* Ca2 Nb1 O6 Y1 [P21/c]: ML-r²SCAN lattice contribution to the thermal conductivity at 300 K (directional average, single isotope per element, r2SCAN + BTE) 2.97 W m⁻¹ K⁻¹
* Sr2PtO4 [Pbam], at 300 K: ML-r²SCAN isotope-pure lattice thermal conductivity (LTC) 11.5 W m⁻¹ K⁻¹
* La4 Sc3 Te12 Y1 [Pnma], 300 K: ML-r²SCAN isotope-pure lattice thermal conductivity (LTC) 0.79 W m⁻¹ K⁻¹
* Al10 Cd21 Cu7 La1 Te41 [C2221], temperature: 300: ML-r²SCAN+rVV10 lattice contribution to the thermal conductivity at 300 K (directional average, single isotope per element, r2SCAN + BTE) 1.64 W m⁻¹ K⁻¹
* Ba5Bi6 [Fdd2]: ML-r²SCAN+rVV10 lattice contribution to the thermal conductivity at 300 K (directional average, single isotope per element, r2SCAN + BTE) 0.57 W m⁻¹ K⁻¹
* Ga4 In2 O9 [P-3c1]: ML-r²SCAN lattice contribution to the thermal conductivity at 300 K (directional average, single isotope per element, r2SCAN + BTE) 6.9 W m⁻¹ K⁻¹
* Al3 As8 Cd1 Ga1 Mg1 Si2 [P-1], 300 K: ML-r²SCAN isotope-pure lattice thermal conductivity (LTC) 12.1 W m⁻¹ K⁻¹
* Se2 Te1 Zn3 [Cc], 300 K: ML-r²SCAN+rVV10 isotope-pure lattice thermal conductivity (LTC) 12.0 W m⁻¹ K⁻¹
* Na2 Pt1 Se2 [Cmc21]: ML-r²SCAN+rVV10 lattice contribution to the thermal conductivity at 300 K (directional average, single isotope per element, r2SCAN + BTE) 2.09 W m⁻¹ K⁻¹
* Cu1 Nb1 P2 Se6 [R-3], 300 K: ML-r²SCAN+rVV10 isotope-pure lattice thermal conductivity (LTC) 1.80 W m⁻¹ K⁻¹
* MgB6O4N4 [C2/c], temperature: 300: ML-r²SCAN lattice contribution to the thermal conductivity at 300 K (directional average, single isotope per element, r2SCAN + BTE) 27.3 W m⁻¹ K⁻¹
* calcium selenate [Pnma]: ML-r²SCAN lattice contribution to the thermal conductivity at 300 K (directional average, single isotope per element, r2SCAN + BTE) 1.66 W m⁻¹ K⁻¹
* Be1 In2 Te4 [I-4], 300 K: ML-r²SCAN+rVV10 isotope-pure lattice thermal conductivity (LTC) 4.4 W m⁻¹ K⁻¹
* Ag2 Cs2 Se4 Ti1 [C222], temperature: 300: ML-r²SCAN+rVV10 lattice contribution to the thermal conductivity at 300 K (directional average, single isotope per element, r2SCAN + BTE) 0.76 W m⁻¹ K⁻¹
* Ga2 Se2 Te1 [I41md], 300 K: ML-r²SCAN+rVV10 isotope-pure lattice thermal conductivity (LTC) 3.16 W m⁻¹ K⁻¹
* Ca7 O16 Pd7 Sn2 [C2]: ML-r²SCAN lattice contribution to the thermal conductivity at 300 K (directional average, single isotope per element, r2SCAN + BTE) 4.7 W m⁻¹ K⁻¹
* B1 Li3 O8 P2 [P-1], 300 K: ML-r²SCAN isotope-pure lattice thermal conductivity (LTC) 6.1 W m⁻¹ K⁻¹
* B10 Cs1 H4 Na1 O18 [P-1], 300 K: ML-r²SCAN isotope-pure lattice thermal conductivity (LTC) 1.28 W m⁻¹ K⁻¹
* Ba11 Cu1 Np2 O16 [P-1], 300 K: ML-r²SCAN+U isotope-pure lattice thermal conductivity (LTC) 1.37 W m⁻¹ K⁻¹
* MnS [F-43m], temperature: 300: ML-r²SCAN lattice contribution to the thermal conductivity at 300 K (directional average, single isotope per element, r2SCAN + BTE) 23.4 W m⁻¹ K⁻¹
* O12 S1 Se3 Zn16 [P-43m]: ML-r²SCAN+rVV10 lattice contribution to the thermal conductivity at 300 K (directional average, single isotope per element, r2SCAN + BTE) 16.5 W m⁻¹ K⁻¹
* Cd4 O8 Sr1 [P21], 300 K: ML-r²SCAN+U isotope-pure lattice thermal conductivity (LTC) 2.40 W m⁻¹ K⁻¹
* Ca2 Cu1 F6 [P21/c], 300 K: ML-r²SCAN isotope-pure lattice thermal conductivity (LTC) 2.02 W m⁻¹ K⁻¹
* Al1 Cs6 K3 Sb4 [P63/mmc], 300 K: ML-r²SCAN+rVV10 isotope-pure lattice thermal conductivity (LTC) 0.44 W m⁻¹ K⁻¹
* Bi7 Fe3 O14 [Cc], 300 K: ML-r²SCAN+U isotope-pure lattice thermal conductivity (LTC) 1.08 W m⁻¹ K⁻¹
* B6 Ba7 O18 Zr1 [R-3], 300 K: ML-r²SCAN isotope-pure lattice thermal conductivity (LTC) 1.02 W m⁻¹ K⁻¹
* PtTeO3 [P21/m], at 300 K: ML-r²SCAN+rVV10 isotope-pure lattice thermal conductivity (LTC) 9.3 W m⁻¹ K⁻¹
* As10 Cd3 Sb1 Si1 Te3 [P312], 300 K: ML-r²SCAN+rVV10 isotope-pure lattice thermal conductivity (LTC) 1.33 W m⁻¹ K⁻¹
* Na3Al2(PO4)3 [Ia-3d], at 300 K: ML-r²SCAN isotope-pure lattice thermal conductivity (LTC) 5.1 W m⁻¹ K⁻¹
* Hf7TiO16 [P1], temperature: 300: ML-r²SCAN lattice contribution to the thermal conductivity at 300 K (directional average, single isotope per element, r2SCAN + BTE) 4.4 W m⁻¹ K⁻¹
* O2 Re1 S2 Tc1 [P-1], temperature: 300: ML-r²SCAN+rVV10 lattice contribution to the thermal conductivity at 300 K (directional average, single isotope per element, r2SCAN + BTE) 38 W m⁻¹ K⁻¹
* P2Rh4O11 [Pnma], temperature: 300: ML-r²SCAN lattice contribution to the thermal conductivity at 300 K (directional average, single isotope per element, r2SCAN + BTE) 12.9 W m⁻¹ K⁻¹